{"compound": "Gd5Si3 on GaAs(001)", "method": "ML-r²SCAN", "interface energy per unit area [J/m^2]": -1.19}
{"compound": "LiAlB8", "space_group": "P4/mmm", "system": "(211) surface", "method": "ML-r²SCAN", "WF [eV]": 4.37}
{"compound": "La6Mg23Bi", "space_group": "Fm-3m", "method": "ML-r2SCAN, quasi-harmonic to first order", "direction-averaged linear expansion coefficient αL(300 K) computed with the r2SCAN functional [ppm/°C]": 16.0}
{"compound": "LuNbO4", "space_group": "I4_1/a", "system": "interstitial Nb", "method": "ML-DD-RSH-CAM", "remark": "further charges may be stable", "(0/−) charge transition level above the VBM [eV]": 5.34}